Values estimated by a neural network for possibly hypothetical materials (not simulated directly).

Crystal; Space group; System; Functional; E_surf [J m-2]
W2MoN5; P31m; (11-24) surface; ML-DFT (r2SCAN); 2.39
Mg7In3; C2/m; (101) surface; ML-DFT (r2SCAN); 0.61
RhAs11Se12Br12; P1; (101) surface; ML-r2SCAN+rVV10; 0.21
Au1 Rh2; P-3m1, trigonal; (01-12)-oriented surface; ML-RPBE; 1.34
Ca1 Cu3 Sc2; P4/mmm, tetragonal; (001)-oriented surface; ML-DFT (r2SCAN); 0.97
Bi2 Pt2 Sr1; P4/nmm, tetragonal; (104)-oriented surface; ML-DFT (r2SCAN); 0.56
Bi2 Pd2 S1 Se1; Pm, monoclinic; (001)-oriented surface; ML-DFT (r2SCAN); 0.36
Co8 Ge4 Hf3 P4 Y3; P-6m2, hexagonal; (0001)-oriented surface; ML-DFT (r2SCAN); 1.96